Estimated by a model fitted to DFT

Formula, Space group, System, Method, Result
beta-Ga2O3, C2/m, complex of lanthanum on the gallium site and substitutional tin on the gallium sublattice, ML-estimated HSE06, "energy lowering upon pairing, La_Ga(+1) + Sn_Ga(+1) → La_Ga–Sn_Ga(+2) -0.24 eV"
wurtzite ZnO, -, Ge at a site normally held by Zn adjacent to a single Zr atom replacing Zn, ML-estimated HSE06, binding energy evaluated at mid-gap -1.63 eV
diamond (C), -, As on C's site next to interstitial O, ML-HSE06, binding energy (positive if they attract) (As_C(+1) + O_i(-2) → As_C–O_i(-1)) 2.92 eV
4H-SiC, P63mc, Sc-on-Si substitution next to a vanadium-on-C substitution, ML-predicted HSE, binding energy (positive if they attract) (Sc_Si(-1) + vanadium_C(+1) → Sc_Si–vanadium_C(0)) 1.02 eV